Q: What does ML-r2SCAN with HSE06 band edges give for Eu_Ba in orthorhombic BaAl4O7 [Pnma, no. 62] (in the growth that favours it most) (remark: further charges may be stable)?
A: The formation energy (charge 0, Fermi level at VBM) is 0.71 eV.